Rough figures, taken from calculations and perturbed at random

1. wurtzite AlN (P63mc), Si at a site normally held by Al and Be occupying one Al site side by side: approximate HSE06 binding energy (positive if they attract) (Be_Al(-1) + Si_Al(+1) → Be_Al–Si_Al(0)) 0.83 eV
2. monoclinic ZrO2, single Sc atom replacing Zr next to the Ge-on-Zr substitution: approximate HSE06 binding energy of the complex formed via Ge_Zr(-2) + Sc_Zr(-1) → Ge_Zr–Sc_Zr(-3) -0.07 eV